According to ML-DFT (r2SCAN), Ba2MgH6 (Fm-3m) (at 300 K) has an isotopically pure lattice thermal conductivity of 8.1 W/(m K). At the ML-r2SCAN+rVV10 level, amorphous Sb-Se-Sr (32 at.% Se and 18 at.% Sr, balance Sb) (remark: a learned potential made the glass) shows a density of 5.45 g/cm³. According to ML-r2SCAN+rVV10, CsSrPt4Sn4 (P4/mmm) has a shear modulus of 17.0 GPa. According to ML-r2SCAN with hybrid band edges, an a-Zr0.9Al0.1O1.95 gate dielectric on MoTe2 monolayer (remark: a learned potential made the glass; this method failed a lab check) has an electron barrier of 1.35 eV.